Estimates, from a fitted model

Columns: ML-estimated band gap [eV]; ML-estimated characteristic Debye temperature [K]
BiLa4S9Sb, 1.66 255
Pr2Mn(SeO)2, 1.61 264
Mn0.33Zn0.67GeN2, 2.79 529
Li2Ge0.2C0.8O3, 6.45 529
CaTi2FeS6, 0.59 335
ZrS0.38O1.62, 4.08 516
Ag7Rb6P3S14, 2.79 188
Sb1.8As0.2Se3, 1.13 176
Bi0.95Sb0.05SI, 1.60 136
MgCoP4S8, 1.80 281
CeSCl, 2.29 281
SrTa2Bi2O7.2Se1.8, 2.12 293
monoclinic Mo2TiBaO9 [#4], 2.74 331
GeOs, 0.31 282
Na2AsAuS4, 2.03 191
Mn0.75Sn0.25Br2, 3.57 149